{"formula": "a-Ge15In22Sb5Se58", "xc": "ML-r2SCAN+rVV10", "remark": "a learned potential made the glass", "gravimetric density [g/cc]": 5.18}
{"formula": "Ag4 Ca3 Zn4", "sg": "Immm, no. 71", "xc": "ML-r²SCAN", "shear modulus [GPa]": 15.6}
{"formula": "Sn(SeO3)2", "sg": "P21/c", "case": "C on O's site", "xc": "ML-r2SCAN with HSE06 band edges", "remark": "further charges may be stable", "(0/-1) defect level above the top of the valence band [eV]": 3.48}
{"formula": "1L-Bi2Se3 in contact with Pd(100)", "xc": "ML-r2SCAN+rVV10 with HSE06 band edges", "remark": "this method failed a lab check", "n-type Schottky barrier height [eV]": -0.47}
{"formula": "Ba3MgNiP2", "sg": "C2/m", "xc": "ML-HSE06", "estimated Eg [eV]": 0.00}
{"formula": "Be3ZnGa8S16", "sg": "Fd-3m", "xc": "ML-r²SCAN", "low-frequency dielectric constant": 14.5}
{"formula": "a-Hf0.56Nb0.33Si0.06K0.05O2.09", "xc": "ML-r2SCAN+rVV10", "remark": "a learned potential made the glass", "gravimetric density [g/cc]": 6.88}
{"formula": "Al0.875Ga0.125As0.5P0.5/Ga0.8125In0.1875As heterostructure, pseudomorphic on GaAs(001)", "xc": "ML-HSE06+SOC", "remark": "this method failed a lab check", "Ec(In0.1875Ga0.8125As) - Ec(Al0.875Ga0.125As0.5P0.5) [eV]": -0.13}
{"formula": "Zr(0001) (P63/mmc) on top of Sr2Nb2O7(010) (Cmc21)", "xc": "ML-r2SCAN+rVV10 with HSE06 band edges", "remark": "this method failed a lab check", "n-type Schottky barrier height [eV]": -0.02}
{"formula": "Pb0.5Sr0.5SnO3/KNb0.5Ta0.5O3 heterostructure, pseudomorphic on Ba0.5Sr0.5Hf0.75Ti0.25O3(001)", "xc": "an ML model of a dielectric-dependent hybrid+SOC", "remark": "this method failed a lab check", "Ec(KTa0.5Nb0.5O3) - Ec(Sr0.5Pb0.5SnO3) [eV]": -0.39}
{"formula": "Cd0.5Zn0.5Se/Al0.9375In0.0625As heterostructure, pseudomorphic on GaAs(001)", "xc": "ML-HSE06+SOC", "remark": "this method failed a lab check", "Ev(Zn0.5Cd0.5Se) - Ev(In0.0625Al0.9375As) [eV]": -0.36}
{"formula": "VRh on In2AsP(001)", "xc": "ML-r2SCAN with HSE06 band edges", "remark": "this method failed a lab check", "n-type Schottky barrier height [eV]": 0.00}
{"formula": "amorphous SiO2/HfO2 interface with 3.6×10¹⁴ cations per cm² (50% Pm, 50% Zr) added as an oxide layer", "xc": "ML-r²SCAN", "remark": "a learned potential made the glass; this method failed a lab check; the HfO2 is largely crystalline", "threshold-voltage change (ΔVTH) [V]": -0.329}
{"formula": "La8 N1 O32 V7", "sg": "I-42m, no. 121", "xc": "ML-HSE06", "enthalpy of formation [eV atom⁻¹]": -2.92}
{"formula": "Mg1 O11 P4", "sg": "P21/c, no. 14", "case": "C atom occupying a P lattice site", "xc": "ML-r2SCAN with HSE06 band edges", "remark": "further charges may be stable", "(0/-1) defect level above the top of the valence band [eV]": 2.50}
{"formula": "C36H36N2O3Zn", "sg": "C2", "case": "(11-2) surface", "xc": "ML-r²SCAN", "surface energy per unit area [J/m^2]": 0.07}
{"formula": "HfPt3/c-BN(001) interface", "xc": "ML-r2SCAN with HSE06 band edges", "remark": "this method failed a lab check", "n-type Schottky barrier height [eV]": 3.49}
{"formula": "Co1 Si3 Sr1", "sg": "I4mm, no. 107", "xc": "ML-r²SCAN", "ωp [eV]": 4.04}
{"formula": "Zn0.5Hg0.5Se/MgTe heterostructure, pseudomorphic on CdSe0.4375Te0.5625(001)", "xc": "ML-HSE06+SOC", "remark": "this method failed a lab check", "Ev(Hg0.5Zn0.5Se) - Ev(MgTe) [eV]": 0.49}
{"formula": "a-Si0.5Al0.37Ca0.13O1.685", "xc": "ML-r2SCAN+rVV10", "remark": "a learned potential made the glass", "ΔEf [eV atom⁻¹]": -3.12}
{"formula": "Li1 O8 Rb1 Re2", "sg": "C2/m, no. 12", "xc": "ML-r2SCAN+U", "effective mass of holes [m₀]": 6.8}
{"formula": "Au1 Ge4 V2", "sg": "Cmcm, no. 63", "case": "(001) surface", "xc": "ML-r²SCAN", "E_vac − EF [eV]": 4.63}
{"formula": "Gd1 Mn2 O4", "sg": "C2/c, no. 15", "xc": "ML-r²SCAN", "effective mass of holes [m₀]": 5.3}
{"formula": "a-Ba27Ge22Se41Si10", "xc": "ML-r²SCAN", "remark": "a learned potential made the glass", "ε(0)": 16.2}
{"formula": "Br4 Se1 Tl6", "sg": "P4/mnc, no. 128", "xc": "ML-HSE06", "high-frequency dielectric constant": 6.38}
{"formula": "Ga2 P3 Zn1", "sg": "Imm2, no. 44", "case": "(110) surface", "xc": "ML-r²SCAN", "r²SCAN adsorption energy of F [eV]": -0.55}
{"formula": "Mg5 Pd6 Zr1", "sg": "Immm, no. 71", "case": "(010) surface", "xc": "ML-r2SCAN+rVV10", "E_vac − EF [eV]": 4.10}
{"formula": "AlAs0.3125Sb0.6875/GaAs0.0625Sb0.9375 on In0.375Al0.625Sb(001)", "xc": "ML-HSE06+SOC", "remark": "this method failed a lab check", "Ev(AlAs0.3125Sb0.6875) - Ev(GaAs0.0625Sb0.9375) [eV]": -0.49}
{"formula": "C8 Cr3 Ti2 V2 W1", "sg": "P-3m1, no. 164", "xc": "ML-r²SCAN", "bulk modulus B [GPa]": 276}
{"formula": "Sr3Cu2Sb2", "sg": "P-3m1", "xc": "ML-HSE06", "estimated Eg [eV]": 0.00}
{"formula": "beta-TeO3", "case": "F atom occupying an O lattice site", "xc": "ML-r2SCAN with HSE06 band edges", "remark": "further charges may be stable", "(+1/0) defect level above the top of the valence band [eV]": 2.89}
{"formula": "β-AlGaO3/β-Ga2O3 heterostructure, pseudomorphic on β-Al1.5In0.5O3(−201)", "xc": "an ML model of a dielectric-dependent hybrid+SOC", "remark": "this method failed a lab check", "Ec(β-Ga2O3) - Ec(β-AlGaO3) [eV]": -0.83}